Surrogate-model predictions (not calculations):

ML-HSE06 + SOC run on AlAs0.875Sb0.125/InN on AlAs0.6875Sb0.3125(110) (remark: this method failed a lab check) finished: conduction band lineup (second layer measured from the first layer) = -1.1 eV
ML-HSE06 + SOC run on interface of Mg0.0625Cd0.125Zn0.8125O with Ga0.5625Al0.4375N on AlN(0001) (remark: this method failed a lab check) finished: conduction band lineup (second layer measured from the first layer) = 1.2 eV
ML-HSE06 + SOC run on interface of Al0.5In0.5P with Al0.4375Ga0.5625As0.8125Sb0.1875 on GaAs(001) (remark: this method failed a lab check) finished: conduction band lineup (second layer measured from the first layer) = 0.2 eV
ML-HSE06 + SOC run on interface of InP0.9375As0.0625 with In0.3125Ga0.6875As0.9375P0.0625 on In0.375Ga0.625As(001) (remark: this method failed a lab check) finished: conduction band lineup (second layer measured from the first layer) = -0.2 eV
ML-HSE06 + SOC run on Hg0.1875Mg0.8125Te/Cd0.8125Mg0.1875Te on CdTe(110) (remark: this method failed a lab check) finished: conduction band lineup (second layer measured from the first layer) = -0.2 eV
ML-HSE06 + SOC run on interface of GaSb0.8125As0.1875 with Ga0.9375In0.0625Sb on GaSb(001) (remark: this method failed a lab check) finished: conduction band lineup (second layer measured from the first layer) = 0.2 eV
ML-HSE06 + SOC run on interface of GaAs with Ga0.8125Al0.1875As on InP(001) (remark: this method failed a lab check) finished: conduction band lineup (second layer measured from the first layer) = 0.1 eV
ML-HSE06 + SOC run on interface of AlSb0.125As0.875 with GaP0.375As0.625 on GaP(001) (remark: this method failed a lab check) finished: conduction band lineup (second layer measured from the first layer) = 0.6 eV
ML-HSE06 + SOC run on interface of Cd0.5625Zn0.4375Se with InP0.9375As0.0625 on AlP0.0625Sb0.9375(001) (remark: this method failed a lab check) finished: conduction band lineup (second layer measured from the first layer) = 0.0 eV
ML-HSE06 + SOC run on In0.1875Ga0.8125As/GaAs0.5625Sb0.4375 on GaAs(001) (remark: this method failed a lab check) finished: conduction band lineup (second layer measured from the first layer) = 0.4 eV
ML-HSE06 + SOC run on interface of In0.9375Al0.0625As0.875Sb0.125 with Ga0.625In0.375As on InAs0.875P0.125(001) (remark: this method failed a lab check) finished: conduction band lineup (second layer measured from the first layer) = 0.0 eV
ML-HSE06 + SOC run on interface of In0.6875Ga0.3125As0.8125P0.1875 with Ga0.8125Al0.1875Sb on In0.6875Ga0.3125As(001) (remark: this method failed a lab check) finished: conduction band lineup (second layer measured from the first layer) = 1.0 eV